Estimates from a network trained on simulations for possibly hypothetical materials:

Task: estimate the ML-r2SCAN+rVV10 result for the (10-11) surface of Th5Ge3 (space group P63/mcm).
Answer: work function 3.18 eV

Q: What does ML-r2SCAN meta-GGA give for the (0001) surface of Zr14In10O2N3 (space group P-3m1)?
A: The work function is 4.08 eV.

Q: What does ML-r2SCAN meta-GGA give for the orthorhombic Ge$_{3}$Ir$_{3}$O (100) surface (space group Immm)?
A: The work function is 5.04 eV.

Task: estimate the ML-r2SCAN+rVV10 result for the tetragonal In$_{7}$SbTe$_{8}$Se$_{16}$ (110) surface (space group P4/mmm).
Answer: work function 4.90 eV